Estimated by a model fitted to DFT

With estimated r2SCAN+rVV10, we obtain for a film of hexagonal MgB₂(101̄1) on β-Li₃Sb(100) (remark: this method failed a lab check: work of separation) an ideal work of separation of 1.19 J m⁻².
Calculations on a film of orthorhombic Ir₂Si(100) on orthorhombic ScGe₂(001) with estimated r2SCAN+rVV10 yield an ideal work of separation of 4.33 J m⁻².
With estimated r2SCAN+rVV10, we obtain for a film of body-centered cubic W(110) on cubic Pd₃Sn(100) an ideal work of separation of 4.71 J m⁻².
Calculations on a film of orthorhombic NbB(111) on orthorhombic Si₂N₂O(010) with estimated r2SCAN+rVV10 (remark: this method failed a lab check: work of separation) yield an ideal work of separation of 2.71 J m⁻².
With estimated r2SCAN+rVV10, we obtain for a film of orthorhombic Ba₂In₂O₅(100) on cubic BaZrO₃(100) an ideal work of separation of 1.92 J m⁻².
With estimated r2SCAN+rVV10, we obtain for a film of hexagonal NdGa₂(101̄1) on trigonal Co₂AlSi₂(0001) an ideal work of separation of 2.47 J m⁻².
With estimated r2SCAN+rVV10, we obtain for a film of A15 Nb₃Au(100) on γ-Ni(111) an ideal work of separation of 4.08 J m⁻².
Calculations on P-3m1 Hf2N2S(0001) on Fdd2 PtF4(010) with estimated r2SCAN+rVV10 yield an ideal work of separation of 1.33 J m⁻².
With estimated r2SCAN+rVV10, we obtain for a film of orthorhombic K₂SO₄(001) on monoclinic ZrSe₃(001) an ideal work of separation of 0.23 J m⁻².
Calculations on Ba(110) on Ti-ended Ti2GaC(0001) (211 MAX structure) with estimated r2SCAN+rVV10 (remark: this method has passed no lab check, and failed one on pairs that react) yield an ideal work of separation of 1.78 J m⁻².
Calculations on a film of D0a Cu₃Al(100) on monoclinic HfO₂(101̄) with estimated r2SCAN+rVV10 (remark: this method failed a lab check: work of separation) yield an ideal work of separation of 1.37 J m⁻².
With estimated r2SCAN+rVV10, we obtain for a film of CsCl-type VTc(100) on cubic Ni₃Ge(111) an ideal work of separation of 4.44 J m⁻².
With estimated r2SCAN+rVV10, we obtain for a film of tetragonal Sn(110) on cubic SrCl₂(111) (remark: this method failed a lab check: work of separation) an ideal work of separation of 0.28 J m⁻².
With estimated r2SCAN+rVV10, we obtain for a film of anti-ThCr2Si2-type La₂BiO₂(101) on orthorhombic CaAg(111) an ideal work of separation of 1.56 J m⁻².
Calculations on a film of tetragonal CdAs₂(100) on monoclinic Te₂O₅(100) with estimated r2SCAN+rVV10 yield an ideal work of separation of 1.83 J m⁻².
With estimated r2SCAN+rVV10, we obtain for a film of rhombohedral MoS₂(0001) on tetragonal SrMoO₄(001) an ideal work of separation of 0.32 J m⁻².